# Neural-network predictions for real and hypothetical materials (not simulated directly)

Bi3Se4 (0001) (R-3m)/GeSb2Te4 (0001) (R-3m) stack / ML-r²SCAN+rVV10 with HSE06 band edges (remark: this method failed a lab check) / φ_Bn 0.14 eV
P63/mmc ZrNi3(10-10) on P63/mmc SrAgP(10-10), fit 2 / ML-r²SCAN+rVV10 with HSE06 band edges (remark: this method failed a lab check) / φ_Bn 0.98 eV
V (100) (Im-3m)/Ag2BaSnSe4 (010) (I222) stack / ML-r²SCAN+rVV10 with HSE06 band edges (remark: this method failed a lab check) / φ_Bn 0.64 eV
MgPd (110) (Pm-3m)/CuAlO2 (10-10) (P6_3/mmc) stack, coincidence cell 3 / ML-r²SCAN+rVV10 with HSE06 band edges (remark: this method failed a lab check) / φ_Bn 1.32 eV
Cmcm ScGe2(010) on Fddd Ag2SO4(001) / ML-r²SCAN+rVV10 with HSE06 band edges (remark: this method failed a lab check) / φ_Bn 0.57 eV
Cmc21 MoP2(010) on P42/mnm MgSb2O6(100) / ML-r²SCAN+rVV10 with HSE06 band edges (remark: this method failed a lab check) / φ_Bn -0.13 eV
TbMg (110) (Pm-3m)/La2TiO5 (010) (Pnma) stack, coincidence cell 2 / ML-r²SCAN+rVV10 with HSE06 band edges (remark: this method failed a lab check; 4f levels left out) / φ_Bn 0.62 eV
NbGa3 (101) (I4/mmm)/ZnSe (110) (F-43m) stack / ML-r²SCAN+rVV10 with HSE06 band edges (remark: this method failed a lab check) / φ_Bn 0.75 eV
Ta (100) (Im-3m)/Cd2GeAs4 (101) (Pnma) stack, coincidence cell 3 / ML-r²SCAN+rVV10 with HSE06 band edges (remark: this method failed a lab check) / φ_Bn 0.57 eV
Im-3m V(110) on P-3m1 Sm2O2S(01-11) / ML-r²SCAN+rVV10 with HSE06 band edges (remark: this method failed a lab check; 4f levels left out) / φ_Bn 0.64 eV
P63/mmc Re(10-10) on Fd-3m Mg2GeO4(110) / ML-r²SCAN+rVV10 with HSE06 band edges (remark: this method failed a lab check) / φ_Bn 1.47 eV
ZrTe5 (021) (Cmcm)/BaSe (100) (Fm-3m) stack / ML-r²SCAN+rVV10 with HSE06 band edges (remark: this method failed a lab check) / φ_Bn 1.79 eV
Cmcm ScGe(001) on F-43m GaAs(110) / ML-r²SCAN+rVV10 with HSE06 band edges (remark: this method failed a lab check) / φ_Bn 0.67 eV
Ta4N5 (001) (I4/m)/YInO3 (10-10) (P6_3cm) stack / ML-r²SCAN+rVV10 with HSE06 band edges (remark: this method failed a lab check) / φ_Bn 0.13 eV
Y3Ge4 (001) (Cmcm)/Ba2ZnAs2 (010) (Ibam) stack / ML-r²SCAN+rVV10 with HSE06 band edges (remark: this method failed a lab check) / φ_Bn 0.30 eV
SrAg5 (10-10) (P6/mmm)/GaSb (100) (F-43m) stack / ML-r²SCAN+rVV10 with HSE06 band edges (remark: this method failed a lab check) / φ_Bn 0.49 eV